Learned estimates of DFT results for materials that may not exist (not calculations)

ML-r2SCAN with HSE06's shift run on amorphous Hf44La38Al12Mo6 oxide (remark: a learned potential made the glass; this method failed a lab check) finished: predicted E_Tauc = 4.34 eV
ML-r2SCAN with HSE06's shift run on glassy zirconium hafnium oxynitride (Hf/(Zr+Hf) = 0.24, N/(N+O) = 0.35) (remark: a learned potential made the glass; this method failed a lab check) finished: predicted E_Tauc = 3.29 eV
ML-r2SCAN with HSE06's shift run on glassy Zn0.51Si0.18Y0.17Ti0.14O1.405 (remark: a learned potential made the glass; this method failed a lab check) finished: predicted E_Tauc = 4.23 eV
ML-r2SCAN with HSE06's shift run on amorphous Hf56Ta33Al11 oxide (remark: a learned potential made the glass; this method failed a lab check) finished: predicted E_Tauc = 4.94 eV
ML-r2SCAN with HSE06's shift run on glassy Sn0.28Y0.09Se0.63 (remark: a learned potential made the glass; this method failed a lab check) finished: predicted E_Tauc = 1.14 eV
ML-r2SCAN with HSE06's shift run on non-crystalline Sn0.41La0.27Sb0.32 (remark: a learned potential made the glass; this method failed a lab check) finished: predicted E_Tauc = 1.21 eV
ML-r2SCAN with HSE06's shift run on amorphous P62Nb38 oxide (remark: a learned potential made the glass; this method failed a lab check) finished: predicted E_Tauc = 4.27 eV
ML-r2SCAN with HSE06's shift run on glassy Si0.63La0.3B0.07O1.815 (remark: a learned potential made the glass; this method failed a lab check) finished: predicted E_Tauc = 6.54 eV
ML-r2SCAN with HSE06's shift run on amorphous Zr67Co25Ba8 oxide (remark: a learned potential made the glass; this method failed a lab check) finished: predicted E_Tauc = 4.39 eV
ML-r2SCAN with HSE06's shift run on glassy Ge0.12As0.31Te0.57 (remark: a learned potential made the glass; this method failed a lab check) finished: predicted E_Tauc = 0.69 eV
ML-r2SCAN with HSE06's shift run on glassy Si0.82Mg0.13La0.05O1.85 (remark: a learned potential made the glass; this method failed a lab check) finished: predicted E_Tauc = 6.75 eV
ML-r2SCAN with HSE06's shift run on glassy Hf0.66Ba0.17Si0.13Na0.04O1.77 (remark: a learned potential made the glass; this method failed a lab check) finished: predicted E_Tauc = 5.64 eV
ML-r2SCAN with HSE06's shift run on glassy In0.19P0.32Te0.49 (remark: a learned potential made the glass; this method failed a lab check) finished: predicted E_Tauc = 0.80 eV
ML-r2SCAN with HSE06's shift run on amorphous Sb10Ga11As6Si73 (remark: a learned potential made the glass; this method failed a lab check) finished: predicted E_Tauc = 1.08 eV
ML-r2SCAN with HSE06's shift run on glassy zirconium aluminum oxynitride (Al/(Zr+Al) = 0.32, N/(N+O) = 0.41) (remark: a learned potential made the glass; this method failed a lab check) finished: predicted E_Tauc = 3.37 eV
ML-r2SCAN with HSE06's shift run on amorphous Ti55B45 oxide (remark: a learned potential made the glass; this method failed a lab check) finished: predicted E_Tauc = 4.19 eV
ML-r2SCAN with HSE06's shift run on glassy aluminum oxynitride (N/(N+O) = 0.71) (remark: a learned potential made the glass; this method failed a lab check) finished: predicted E_Tauc = 3.93 eV
ML-r2SCAN with HSE06's shift run on glassy Si0.65B0.2Zn0.15O1.75 (remark: a learned potential made the glass; this method failed a lab check) finished: predicted E_Tauc = 5.70 eV
ML-r2SCAN with HSE06's shift run on glassy indium magnesium oxynitride (Mg/(In+Mg) = 0.09, N/(N+O) = 0.46) (remark: a learned potential made the glass; this method failed a lab check) finished: predicted E_Tauc = 1.56 eV
ML-r2SCAN with HSE06's shift run on glassy Sb0.32Te0.26Se0.42 (remark: a learned potential made the glass; this method failed a lab check) finished: predicted E_Tauc = 0.92 eV
ML-r2SCAN with HSE06's shift run on melt-quenched amorphous SnO2–SiO2–Ga2O3–In2O3 (67.4 mol% SnO2, 20.2 mol% SiO2, 8.4 mol% Ga2O3, 3.9 mol% In2O3) (remark: a learned potential made the glass; this method failed a lab check) finished: predicted E_Tauc = 2.73 eV
ML-r2SCAN with HSE06's shift run on glassy silicon yttrium aluminum oxynitride (Y/(Si+Y+Al) = 0.21, Al/(Si+Y+Al) = 0.07, N/(N+O) = 0.42) (remark: a learned potential made the glass; this method failed a lab check) finished: predicted E_Tauc = 4.84 eV
ML-r2SCAN with HSE06's shift run on glassy In0.42As0.2Se0.38 (remark: a learned potential made the glass; this method failed a lab check) finished: predicted E_Tauc = 0.74 eV
ML-r2SCAN with HSE06's shift run on glassy Hf0.54Ta0.36Ti0.1O2.18 (remark: a learned potential made the glass; this method failed a lab check) finished: predicted E_Tauc = 4.54 eV
ML-r2SCAN with HSE06's shift run on glassy silicon yttrium oxynitride (Y/(Si+Y) = 0.22, N/(N+O) = 0.68) (remark: a learned potential made the glass; this method failed a lab check) finished: predicted E_Tauc = 4.44 eV
ML-r2SCAN with HSE06's shift run on glassy In0.37Ga0.17Ge0.06Si0.4 (remark: a learned potential made the glass; this method failed a lab check) finished: predicted E_Tauc = 0.74 eV
ML-r2SCAN with HSE06's shift run on glassy Ta0.87Nb0.08Ti0.05O2.47 (remark: a learned potential made the glass; this method failed a lab check) finished: predicted E_Tauc = 4.50 eV
ML-r2SCAN with HSE06's shift run on glassy Sc0.54B0.33Ta0.09Mg0.04O1.57 (remark: a learned potential made the glass; this method failed a lab check) finished: predicted E_Tauc = 5.42 eV
ML-r2SCAN with HSE06's shift run on amorphous W86Si11Bi3 oxide (remark: a learned potential made the glass; this method failed a lab check) finished: predicted E_Tauc = 4.00 eV
ML-r2SCAN with HSE06's shift run on glassy aluminum silicon oxynitride (Si/(Al+Si) = 0.29, N/(N+O) = 0.32) (remark: a learned potential made the glass; this method failed a lab check) finished: predicted E_Tauc = 5.04 eV
ML-r2SCAN with HSE06's shift run on glassy Sc0.8Si0.1Zr0.1O1.6 (remark: a learned potential made the glass; this method failed a lab check) finished: predicted E_Tauc = 5.45 eV
ML-r2SCAN with HSE06's shift run on glassy Hf0.81Ti0.12Zr0.07O2 (remark: a learned potential made the glass; this method failed a lab check) finished: predicted E_Tauc = 4.40 eV